Crystal & Space group & Functional & Electronic density of states at the Fermi level N(E_F) [per eV per atom] \\
\hline
Os5Ga2Si & I4/mmm & ML-r2SCAN & 0.64 \\